These notes report only estimates from a machine-learned model of what the named methods would give, not calculations or measurements. Some random noise has been added.

For the Pt (111)/delafossite-structured PtCoO2 (01-12) stack with hydrogen at 7.7 atoms per nm² between the layers (remark: this method has passed no lab check, and failed one on pairs that react), the surrogate r2SCAN+rVV10 relaxed work of separation (impurity left on the energetically preferred surface) is about 1.4 J m⁻².
The interstitial trapping energy (energy before capture minus energy after, neutral charge states throughout) for nickel at an interstitial site bound to a vacancy with four Bi on neighbouring lattice sites in Ge, according to surrogate HSE06, is about 0.9 eV.
If you need the segregation energy (minimum dopant energy over interface sites minus its energy within the semiconductor) for the Ru_i defect at the interface between Nb2Se and Si (100) (remark: an idealized interface), surrogate r²SCAN gives -0.54 eV.
System: an interface holding 9.4e14 sulfur atoms per square centimetre between Ru (0001) and spinel-structured MgGa2O4 (001) (remark: this method failed a lab check: a work of adhesion's change between two substrates); functional: surrogate r2SCAN+rVV10; work of separation: about 0.7 J m⁻².
System: the Te–Li complex (Te_O–Li_i) in α-SnO (P4/nmm, tetragonal); functional: surrogate HSE06; binding energy for neutral defects (> 0 is attractive): about 0.1 eV.
For reference, the surrogate HSE06 binding energy (positive if they attract) (between neutral defects) for a substitutional Ta impurity at the Ti site complexed with Nb in an interstitial position (Ta_Ti–Nb_i) in rutile TiO2 is -0.02 eV.
Estimated binding energy of the complex (neutral pair from neutral constituents, energy cost of separating the pair) for P on S's site next to interstitial Sc in zinc-blende ZnS (F-43m) (surrogate HSE06): about 4.2 eV.
Modelling the Ru (0001)/MnP-structured IrSi (011) interface with 9.0 atoms of oxygen per square nanometre (remark: this method has passed no lab check, and failed one on pairs that react) with surrogate r2SCAN+rVV10, one finds that the relaxed work of separation (cost per unit area of detaching the film, with the impurity on the more favourable face) is 1.5 J m⁻².
Here the binding energy Eb for neutral pair from neutral constituents (energy cost of separating the pair) for a vacancy of O next to Re on La's site in hexagonal La2O3 (P-3m1) is given by surrogate HSE06 as 1.01 eV.
In the surrogate HSE06 description of a defect pair of a substitutional chlorine dopant and platinum in an interstitial position in diamond cubic silicon, the binding energy (positive if they attract) (between neutral defects) is 2.38 eV.
[surrogate r²SCAN] The segregation energy (energy change on moving the dopant from inside the semiconductor to its most stable interface site) for the Zr3In (relaxed from COD 1539279)/Si (100) interface with a single phosphorus atom replacing Si (remark: an idealized interface) is -1.2 eV.
Result for the Pt3Sn (111)-on-rutile-structured MgF2 (101) interface carrying fluorine at a dose of 6.9e14 cm^-2 (remark: this method failed a lab check: a work of adhesion's change between two substrates), surrogate r2SCAN+rVV10 level, relaxed film-substrate work of separation: 1.2 J m⁻².
In this work, the work of separation (relaxed, with the impurity staying on whichever surface gives the lower energy) for an interface holding 9.9 sulfur atoms per square nanometre between Ni (001) and ZrO2 (101) (tetragonal zirconia type) (remark: not checked against measurements) at the surrogate r²SCAN level is 0.0 J m⁻².
We report the surrogate r²SCAN interface segregation energy for the P_Si substitutional defect at the junction of ScPt3 (relaxed from COD 1523300) and Si (100) (remark: an idealized interface) as about -0.87 eV.
We consider an interstitial zirconium atom at the interface between Mg and Si (100) (remark: an idealized interface), for which the surrogate r²SCAN bulk-to-interface segregation energy is -1.5 eV.
For an interface holding nitrogen at a coverage of 0.67 ML between Al (111) and Hf-ended aluminium diboride-structured HfB2 (0001) (remark: this method has passed no lab check, and failed one on pairs that react), the separation energy per unit area (after relaxation, impurity kept on the side that minimizes the energy) expected from surrogate r2SCAN+rVV10 is 2.6 J m⁻².
Within surrogate r²SCAN, the best-site segregation energy (interface minus semiconductor interior) for an interface between Ir2Si and Ge (111) containing substitutional beryllium (remark: an idealized interface) comes to about -0.8 eV.
The surrogate HSE06 functional places the neutral-pair binding energy (positive when the pair is more stable than its separate neutral parts) for the nearest-neighbour configuration of tellurium occupying one S site and an extra gold atom on the monolayer in monolayer WS2 at about 0.29 eV.
